Surrogate-model predictions

At the surrogate r²SCAN+rVV10 level, P63/m Nb3Se4(10-10) on Fd-3m ZnRh2O4(110) (remark: this method failed a lab check: work of separation) shows an interfacial work of separation of 2.2 J m-2.
At the surrogate r²SCAN+rVV10 level, Sc(0001) deposited on niobium monoxide-structured NbO(110) (remark: this method has passed no lab check, and failed one on pairs that react) shows an interfacial work of separation of 3.8 J m-2.
At the surrogate r²SCAN+rVV10 level, Im3̄m Ta(100) with a Pmmn TaNi₃(100) overlayer shows an interfacial work of separation of 4.5 J m-2.
According to surrogate r²SCAN+rVV10, C2/c Y₂SiO₅(201̄) with a P6₃/mmc La(0001) overlayer (remark: this method failed a lab check: work of separation) has an interfacial work of separation of 1.4 J m-2.
According to surrogate r²SCAN+rVV10, P6₃/mmc MoS₂(0001) with a P6/mmm ThIr₅(101̄0) overlayer (remark: this method failed a lab check: work of separation) has an interfacial work of separation of 1.7 J m-2.
At the surrogate r²SCAN+rVV10 level, I-43d Y2C3(100) on Im-3m Na(100) shows an interfacial work of separation of 0.8 J m-2.
According to surrogate r²SCAN+rVV10, Pm-3m HoMg(100) on Pm-3m TmAu(100) has an interfacial work of separation of 2.8 J m-2.
According to surrogate r²SCAN+rVV10, P6/mmm LaZn₅(0001) with a Fm3̄m Au(100) overlayer has an interfacial work of separation of 3 J m-2.
At the surrogate r²SCAN+rVV10 level, F4̄3m ScAuSn(100) with a Pm3̄m Sc₃InN(100) overlayer (remark: this method failed a lab check: work of separation) shows an interfacial work of separation of 2.4 J m-2.
At the surrogate r²SCAN+rVV10 level, Fd3̄m Co₃O₄(100) with a P4/mmm FePt(100) overlayer (remark: this method failed a lab check: work of separation) shows an interfacial work of separation of 3 J m-2.
At the surrogate r²SCAN+rVV10 level, Pm3̄m LuMg(100) with a Cmcm Fe₃Al₂Si₄(021) overlayer shows an interfacial work of separation of 3.5 J m-2.
At the surrogate r²SCAN+rVV10 level, Fd-3m Fe3O4(100) on Pm-3m HoRh(111) shows an interfacial work of separation of 2.9 J m-2.